Properties predicted by machine learning

| Compound | Space group | Method | Remark | Result |
|---|---|---|---|---|
| trigonal potassium beryllium aluminum oxide KBeAlO3 | P3m1 | ML-DFT-r2SCAN | - | shear modulus μ 79 GPa |
| amorphous Y50Si29B21 oxynitride with 22% N | - | ML-r2SCAN with HSE06's shift | a learned potential made the glass; this method failed a lab check | estimated Tauc bandgap E_g 4.75 eV |
| Mg2Cu deposited on InGaAs2(001) | - | ML-DFT-r2SCAN | - | interface energy per unit area 0.07 J/m² |
| amorphous Si31.3Y7Ca2.9O24.1N34.7 | - | ML-r2SCAN+rVV10 | a learned potential made the glass | E-modulus 150 GPa |